Crystal, Functional, Remark, Interface separation energy [J/m²]
R-3m RbTmS2(0001) on Fd-3m La2Zr2O7(110), ML-r2SCAN+rVV10, this method failed a lab check, 0.59
P63/mmc GaS(0001) on P63/mmc K3P(10-11), ML-r2SCAN+rVV10, this method failed a lab check, 0.33
I41/amd TiO2(112) on P63/mmc MnTe(0001), ML-r2SCAN+rVV10, this method failed a lab check, 0.40
Pbcm CaNb₂O₄(011)/P4₁2₁2 SiO₂(101), ML-r2SCAN+rVV10, this method failed a lab check, 2.56
P4₂/mnm IrO₂(110)/I4/mmm NbGa₃(112), ML-r2SCAN+rVV10, this method failed a lab check, 2.93
P42/mnm SnO2(100) on Fm-3m Cu(111), ML-r2SCAN+rVV10, this method failed a lab check, 1.67
I4̄ Ni₃P(100)/Fm3̄m CaO(100), ML-r2SCAN+rVV10, this method failed a lab check, 1.34
"Pm3̄m ScPt₃(100)/P2₁/m Ir₄Si₅(001), lattice match 2", ML-r2SCAN+rVV10, this method failed a lab check, 4.22
Fm3̄m Ca(111)/R3̄c InF₃(0001), ML-r2SCAN+rVV10, this method failed a lab check, 4.53
Pnma YF₃(101)/C2/c BiVO₄(010), ML-r2SCAN+rVV10, this method failed a lab check, 0.90
Pm-3m LaPd3(110) on Fd-3m Si(111), ML-r2SCAN+rVV10, this method failed a lab check, 3.31
P6₃/mcm Y₅Si₃(0001)/C2/c LaNbO₄(221̄), ML-r2SCAN+rVV10, this method failed a lab check, 1.65
"P6̄m2 LiPd(101̄1)/P6₃/mmc Na₃P(101̄1), lattice match 3", ML-r2SCAN+rVV10, this method failed a lab check, 0.99
Im-3m Ta(110) on Pm-3m CsBr(110), ML-r2SCAN+rVV10, this method failed a lab check, 0.52
Pnma LaGaO3(001) on I41/amd HfSiO4(110), ML-r2SCAN+rVV10, this method failed a lab check, 2.25
"R3̄ La₄Ti₃O₁₂(101̄4)/I4̄2d CuGaS₂(101), lattice match 2", ML-r2SCAN+rVV10, this method failed a lab check, 1.07
Fm3̄m AgCl(100)/P4mm BaTiO₃(100), ML-r2SCAN+rVV10, this method failed a lab check, 1.10
"Fm-3m Au(110) on Pbam Bi2Al4O9(100), fit 2", ML-r2SCAN+rVV10, this method failed a lab check, 0.69
C2221 Y3TaO7(110) on I222 Ag2BaSnSe4(010), ML-r2SCAN+rVV10, this method failed a lab check, 0.87
Fm3̄m Na₂S(110)/P2₁/c HfO₂(101̄), ML-r2SCAN+rVV10, this method failed a lab check, 1.08
Pm-3m KTaO3(110) on R-3m CuGaO2(01-12), ML-r2SCAN+rVV10, this method failed a lab check, 0.94
Fm3̄m Ag(111)/P6/mmm LaGa₂(101̄1), ML-r2SCAN+rVV10, this method failed a lab check, 1.86
F4̄3m CdTe(110)/P6₃/mmc Hf(0001), ML-r2SCAN+rVV10, this method failed a lab check, 2.06
Fm-3m Cu(111) on P21/c Ag2SiS3(001), ML-r2SCAN+rVV10, this method failed a lab check, 1.14